| Formula | Symmetry | System | Theory | Result |
|---|---|---|---|---|
| Cs2Ca3Sc9In3O22 | Imma, No. 74 | - | ML-DFT (r2SCAN) | estimated band gap 3.8 eV |
| Rb3Zn6Pd8Pt16Rh3 | Pm-3m, No. 221 | - | ML-DFT (r2SCAN) | bulk modulus B 137 GPa |
| amorphous Sc0.63Si0.33Ti0.04O1.685 | - | - | an ML model of a learned potential | dens. 3.3 g/cm³ |
| Rb2ZrF6 | P-3m1 | (0001) surface | ML-DFT (r2SCAN) | surface energy per unit area 0.2 J/m2 |